Properties predicted by machine learning for materials that may not exist (not simulated directly):

ML-r2SCAN+rVV10 gives Fe3CoSi8Bi4 (space group P1) a density of states at the Fermi level of 0.22 per eV per atom.
ML-r2SCAN predicts that Hf2Ni2Zn3 (space group P6/mmm) has a density of states at the Fermi level of 0.57 per eV per atom.